ML estimates (not first-principles results):

ML-r²SCAN+rVV10 run on Ba(110) coating on AlF3(11−20) (rhombohedral trifluoride structure) (remark: this method failed a lab check) finished: interfacial cleavage energy = 0.98 J/m2
ML-r²SCAN+rVV10 run on Fd-3m ZnCr2O4(100) on Pnma LaBO3(101) (remark: this method failed a lab check) finished: work of separation (WoS) = 1.73 J/m2
an ML model of a dielectric-dependent hybrid + spin-orbit coupling run on KSb0.5Ta0.5O3/Ba0.5Sr0.5Zr0.25Sn0.75O3 heterostructure, (001) orientation, at the in-plane lattice constant of PrScO3 (remark: this method failed a lab check) finished: conduction band offset Ec(Ba0.5Sr0.5Zr0.25Sn0.75O3) − Ec(KTa0.5Sb0.5O3) = 0.43 eV
ML-r²SCAN+rVV10 with HSE06 band edges run on Fm-3m Al(100) on P42/mnm SnO2(100), fit 2 (remark: this method failed a lab check) finished: electron Schottky barrier = -0.61 eV